# Neural-network predictions for materials that may not exist (not simulated directly)

* HfTe5 (hafnium pentatelluride) (Cmcm, orthorhombic): ML-r2SCAN plasma frequency ω_p 0.73 eV
* Ca4Rh7As6 (Im-3m, cubic): ML-r2SCAN formation enthalpy -0.89 eV atom⁻¹
* V7ZnB2Ru6 (Pm-3m, cubic): ML-r2SCAN shear modulus μ 127 GPa
* GaSb0.5As0.5–In0.125Al0.875As0.5625Sb0.4375 heterointerface, coherently strained to (001)-oriented InP: ML-HSE06 + spin-orbit coupling (remark: this method failed a lab check) valence band step from In0.125Al0.875As0.5625Sb0.4375 to GaAs0.5Sb0.5 0.41 eV